{"compound": "SnIrF6", "space_group": "C2/c", "system": "at 300 K", "method": "ML-r2SCAN", "median phonon group velocity (heat-carrying modes) [km/s]": 1.79}
{"compound": "Hf2N2Se", "space_group": "Immm", "system": "at 300 K", "method": "ML-r2SCAN", "median phonon group velocity (heat-carrying modes) [km/s]": 2.67}
{"compound": "Rb2GdYV2TeO10", "space_group": "P21/m", "system": "at 300 K", "method": "ML-r2SCAN+U", "median phonon group velocity (heat-carrying modes) [km/s]": 2.11}
{"compound": "HfTiO4", "space_group": "P-1", "system": "at 300 K", "method": "ML-r2SCAN", "median phonon group velocity (heat-carrying modes) [km/s]": 3.03}
{"compound": "Sr2In2CuAgS4O", "space_group": "P4/mmm", "system": "at 300 K", "method": "ML-r2SCAN", "median phonon group velocity (heat-carrying modes) [km/s]": 1.98}
{"compound": "EuCl2", "space_group": "Pnma", "system": "at 300 K", "method": "ML-r2SCAN+rVV10", "median phonon group velocity (heat-carrying modes) [km/s]": 1.69}
{"compound": "Sm2P9HO26", "space_group": "Cc", "system": "at 300 K", "method": "ML-r2SCAN", "median phonon group velocity (heat-carrying modes) [km/s]": 2.41}
{"compound": "Y2Ni2O5", "space_group": "P21/m", "system": "at 300 K", "method": "ML-r2SCAN+U", "median phonon group velocity (heat-carrying modes) [km/s]": 3.32}
{"compound": "Li4PbSe4", "space_group": "Cmcm", "system": "at 300 K", "method": "ML-r2SCAN", "median phonon group velocity (heat-carrying modes) [km/s]": 1.48}
{"compound": "C11H14O4", "space_group": "P21", "system": "at 300 K", "method": "ML-r2SCAN", "median phonon group velocity (heat-carrying modes) [km/s]": 2.20}
{"compound": "BiZn2BTa2O10", "space_group": "P21/m", "system": "at 300 K", "method": "ML-r2SCAN+U", "median phonon group velocity (heat-carrying modes) [km/s]": 2.31}
{"compound": "HoBiO2Te", "space_group": "P43212", "system": "at 300 K", "method": "ML-r2SCAN", "median phonon group velocity (heat-carrying modes) [km/s]": 1.75}